CaGa2O4 (P4_122) by ML-r²SCAN → predicted bandgap 3.2 eV
Tb2O (C2/c) by ML-r²SCAN → bulk resistivity at room temperature 90 μΩ cm
Pt(111) on top of SiO2(101) (I-42d), fit 3 by ML-r²SCAN+rVV10 (remark: this method failed a lab check) → interfacial work of separation 2.0 J m⁻²
MnSO5 (P2_12_12_1) by ML-GW (G0W0 from r²SCAN) → predicted bandgap 2.4 eV
film of largely disordered PbW on ZrO2, interfacial oxygen 7 nm⁻² by ML-r²SCAN (remark: a learned potential made the glass) → unrelaxed work of adhesion 2.2 J m⁻²
chalcopyrite LiGaSe2 by ML-r²SCAN+rVV10, quasi-harmonic to first order → average linear CTE at 300 K (r2SCAN) 11 ppm/°C
film of crystalline V3HfN4 on Al2O3, interfacial oxygen 7 nm⁻² by ML-r²SCAN (remark: a learned potential made the glass; this method failed a lab check) → effective work function 5.7 eV
RbPBr6 (C2/c) by ML-r²SCAN+rVV10 → conduction-band effective mass 0.8 mₑ